Machine-learning estimates, not calculations

Compound & Functional & Remark & Work of separation [J/m²] \\
\hline
tetragonal YB4 (100) on hexagonal Dy (0001) & ML-predicted r2SCAN+rVV10 & - & 2.99 \\
cubic LaPb3 (110) on bct Pa (110) & ML-predicted r2SCAN+rVV10 & - & 2.03 \\
Fm-3m Au(110) on I4/mmm Ba2ZrO4(110) & ML-predicted r2SCAN+rVV10 & this method failed a lab check: work of separation & 0.94 \\
tetragonal PbF4 (001) on cubic RbBr (100) & ML-predicted r2SCAN+rVV10 & - & 0.33 \\